| Compound | Symmetry | Case | Functional | Result |
|---|---|---|---|---|
| (0001)-oriented AcCdIO6 surface | P312 | from the bulk band edges | ML-HSE06 | ionization potential 6.20 eV |
| (011)-oriented TiFe3Co4 surface | Pmmm | - | ML-r2SCAN | work function 4.08 eV |
| (0001)-oriented SrZn3In2Pd3O8 surface | P3m1 | - | ML-r2SCAN | surface energy 1.08 J/m² |
| Sr2Y2O5 | P2_1/m | - | ML-r2SCAN | electronic permittivity 3.60 |
| Mo (110) in contact with polar orthorhombic hafnia-structured ZrO2 (100) | - | - | ML-r2SCAN+rVV10 with HSE06 band edges | electron barrier 1.37 eV |
| Pr4SiTe3 | Cmmm | - | ML-r2SCAN | formation energy -1.55 eV per atom |
| Mg7Zr2Be17Hg21Pt21 | P4/mmm | - | ML-r2SCAN | formation energy -0.49 eV per atom |
| Mg3Y4O9 | R3 | - | ML-r2SCAN | mean electron effective mass 0.51 electron masses |
| Lu6WN8 | Fm-3m | - | ML-LDA | shear modulus 146 GPa |
| ZnP2O7 | P2_1 | neutral vacant oxygen site, O-rich | ML-r2SCAN+U | formation energy 0.75 eV |
| BaVP2O7 | P2_1/c | - | ML-r2SCAN+U | mean electron effective mass 0.75 electron masses |
| Sc2Au4Rh | R-3m | - | ML-r2SCAN | plasma frequency 3.97 eV |